Formula	Space group	Case	Theory	E_vac − E_F [eV]
ScP	Fm-3m	(331) surface	ML-r2SCAN+rVV10	4.25
Sr2Cu20Bi3F48	I422	(211) surface	ML-DFT (r2SCAN)	5.51
hexagonal Sc5Sb5Mo2S9	P-62m, No. 189	(11-21) face	ML-r2SCAN+rVV10	4.42
cubic Ba3Ru4Ge4	I-43m, No. 217	(110) face	ML-DFT (r2SCAN)	2.22
tetragonal Sc3HfCu8	P4/mmm, No. 123	(201) face	ML-DFT (r2SCAN)	3.74
orthorhombic HfTi2As6	Cmcm, No. 63	(010) face	ML-DFT (r2SCAN)	4.84
tetragonal DyCu2Si2	I4/mmm, No. 139	(001) face	ML-DFT (r2SCAN)	3.15
MgMn3Rh4	P2/m	(001) surface	ML-r2SCAN+rVV10	4.16